ML estimates for possibly hypothetical materials (not calculations):

When Ni4Ca11 (P-1, #2) is calculated with ML-r²SCAN, the absorption cross section per particle volume (C_abs/V) for a small sphere immersed in water, 700 to 1350 nm is 7.20 μm²/μm³. When LaRh2Mg3 (P6/mmm) is calculated with ML-r²SCAN, the absorption cross section per particle volume (C_abs/V) for a small sphere immersed in water, 700 to 1350 nm is 5.59 μm²/μm³. When Al4IrIn3 (P4/mmm, #123) is calculated with ML-r²SCAN, the absorption cross section per particle volume (C_abs/V) for a small sphere immersed in water, 700 to 1350 nm is 2.57 μm²/μm³. We ran ML-r²SCAN on YZr5 (Cm, #8) and found that its absorption cross section per particle volume (C_abs/V) for a small sphere immersed in water, 700 to 1350 nm is 3.97 μm²/μm³.